Estimates, from a fitted model

Columns: ML-estimated mean atomic volume [Å³]; ML-estimated Debye temperature [K]; ML-estimated bulk modulus [GPa]; ML-estimated total thermal conductivity [W/(m K)]; ML-estimated α_L [10⁻⁶/K]
Mg3Al2Ge3O12, 9.87 665 160 4.30 6.7
CuAs4O11, 12.27 395 58 6.1 8.9
Dy3Mg4Cu4, 20.5 260 60 28.0 17.2
Li2Mg(GeO3)2, 11.06 545 90 4.50 9.6
TbNdI4, 37.1 133 22 0.88 23.8
NaZnP2HSe7Cl, 24.6 184 21 0.77 20.5
cubic HgSn3 [Pm-3m], 26.3 135 46 25.4 21.8
K2Sc10Na2O17, 12.86 575 120 3.67 10.9